Estimates for ideal, clean interfaces

ML-r²SCAN+rVV10 gives hexagonal YGa2(10-11) on rhombohedral NaRhO2(0001) (remark: this method failed a lab check: work of separation) a work of separation W_sep of 0.78 J m-2.
ML-r²SCAN+rVV10 predicts that CsCl-type SmRh(100) on monoclinic HfO2(10-1) (remark: this method failed a lab check: work of separation) has a work of separation W_sep of 2.12 J m-2.
ML-r²SCAN+rVV10 predicts that cubic CoSi2(110) on fcc Pb(111) has a work of separation W_sep of 1.8 J m-2.
ML-r²SCAN+rVV10 gives monoclinic Ta2Se3(10-1) on B27-TiB(001) a work of separation W_sep of 1.6 J m-2.
ML-r²SCAN+rVV10 gives L12 ThRh3(100) on cubic PtP2(100) (remark: this method failed a lab check: work of separation) a work of separation W_sep of 4.32 J m-2.
ML-r²SCAN+rVV10 predicts that fcc Pt(111) on A15 Nb3Te(111) has a work of separation W_sep of 4.98 J m-2.
ML-r²SCAN+rVV10 gives orthorhombic FeB(001) on tetragonal Mo3B2(100) a work of separation W_sep of 3.78 J m-2.
ML-r²SCAN+rVV10 predicts that C15 ScNi2(100) on hexagonal Sc5Ge3(10-10) has a work of separation W_sep of 3.23 J m-2.